* Mg2Al2B6O (R-3m): ML-DFT (r2SCAN) E_f -0.64 eV per atom
* CuPd(110) on C(111) (diamond structure): ML-r²SCAN+rVV10 with HSE06 band edges n-type Schottky barrier height 3.86 eV